Crystal, Symmetry, System, Functional, Remark, Result
Re(0001)–1L ZrNCl interface, -, -, ML-r²SCAN+rVV10, -, unrelaxed separation energy per unit area 0.5 J m⁻²
intermetallic Mn28Al4CoNi7, "Fmmm, orthorhombic", -, ML-r2SCAN, -, G 64 GPa
Mg2NF, "I41/amd, tetragonal", O_F center, ML-HSE06, further charges may be stable, (-/0) acceptor level above the valence band 0.7 eV
K0.5Ag0.5TaO3/YInO3 heterostructure on BaTiO3(001), -, -, an ML model of a dielectric-dependent hybrid with spin–orbit coupling, this method failed a lab check, barrier height for holes going from K0.5Ag0.5TaO3 to YInO3 0.1 eV
CaTiAg4SeS4, "P1, triclinic", -, ML-r2SCAN, -, predicted bandgap energy 1.0 eV
Ni, P63/mmc, dilute Ga solute, ML-r2SCAN, -, heat of solution with respect to the pure elemental solute -1.0 eV
PtFe11Ni4Be32, F-43m, -, ML-r2SCAN, -, bulk modulus K 160 GPa
BaPtCuAl, R3m, (10-17) surface, ML-r2SCAN, -, WF 3.0 eV
Pb3PoO4Br2, "Amm2, orthorhombic", -, ML-r2SCAN, -, static relative permittivity 39
NiRh on amorphous ZrO2 with 7 O/nm² between them, -, -, ML-r2SCAN, a learned potential made the glass; this method failed a lab check, effective workfunction Φ_eff 5.6 eV
Ga3SbO6F2, P-31c, "(11-23) surface, from the bulk band edges", ML-HSE06, -, IP 10.1 eV
calcium titanium zirconium nitride Ca3TiZr2N6, "C2/m, monoclinic", Nb_Zr center, ML-HSE06, further charges may be stable, (0/+) donor level above the valence band 1.3 eV
intermetallic La4PtIrPd2, "P2/m, monoclinic", -, ML-r2SCAN, -, formation enthalpy -0.9 eV per atom
intermetallic YSn3Ga2 (11-21) surface, "P6/mmm, hexagonal", -, ML-r²SCAN+rVV10, -, WF 4.1 eV
Ag2CdSnS4, I-42m, -, ML-HSE06, -, predicted bandgap energy 1.3 eV
ordered ZnSnAs0.5P1.5, "C2, monoclinic", Ga_Zn center, ML-r²SCAN with HSE06 band edges, further charges may be stable, (0/+) donor level above the valence band 1.4 eV
GaSb, F-43m, Ga on Sb's site, ML-r2SCAN, further charges may be stable, (0/+) donor level above the valence band 0.0 eV
mercury cadmium sulfide HgCd2S3, "Imm2, orthorhombic", "(010) slab, from the bulk band edges", ML-r²SCAN+rVV10, -, IP 6.2 eV
PbGeSe2, R3m, -, ML-r²SCAN+rVV10, -, formation enthalpy -0.4 eV per atom
RaSr7Al12O24Se2 (11-20) surface, "R3m, rhombohedral", -, ML-r2SCAN, -, surface energy γ 1.3 J m⁻²
ordered AgInTe0.5S1.5, "C2, monoclinic", Al_i center, "an ML model of the study of a defect (r²SCAN, against HSE06's band edges)", further charges may be stable, E_f(defect) at EF = (EV + EC)/2 for the most favorable chemical potentials 2.6 eV
InGaSb (In fraction 0.25)/In0.3125Al0.6875As0.375Sb0.625 heterostructure on InAs(110), -, -, ML-HSE06 with spin–orbit coupling, this method failed a lab check, barrier height for holes going from In0.25Ga0.75Sb to In0.3125Al0.6875As0.375Sb0.625 0.6 eV
ordered Rb0.5K0.5I, "R-3m, rhombohedral", -, ML-r²SCAN+rVV10, -, hole mass 2.4 m₀
CeHf3Sc6In2N3, "Cmmm, orthorhombic", -, ML-r2SCAN, -, G 75 GPa
Na2Ba2Te2O9, "P63/mmc, hexagonal", -, ML-r²SCAN and PBEsol, -, static relative permittivity 13
Fe2O3(10-11) grown on TiC(100), -, -, ML-r²SCAN+rVV10, this method failed a lab check, work of separation 1.9 J m⁻²
sodium calcium fluoride NaCaF3, "Pnma, orthorhombic", -, ML-r2SCAN, -, static relative permittivity 9
RhTe2–1L MoSi2N4 interface, -, -, ML-r²SCAN+rVV10 with HSE06 band edges, this method failed a lab check, electron injection barrier 1.4 eV
niobium oxide Nb3O7, "P21, monoclinic", -, ML-r²SCAN+U, -, conduction-band effective mass 2.0 m₀
scandium tantalum carbide Sc2TaC3, "Immm, orthorhombic", -, "ML-r²SCAN, quasi-harmonic to first order", -, average linear CTE at 300 K (r2SCAN) 7 ppm/°C
cobalt platinum sulfide CoPtS4, "C2/m, monoclinic", -, ML-PBEsol with spin–orbit coupling, -, intrinsic resistivity at 300 K 45 μΩ-cm
a-Hf0.6Ta0.4O2.2 on an InGaAs2 substrate, -, -, ML-r²SCAN with hybrid band edges, a learned potential made the glass; this method failed a lab check, barrier height for electrons going from InGaAs2 to Hf0.6Ta0.4O2.2 2.5 eV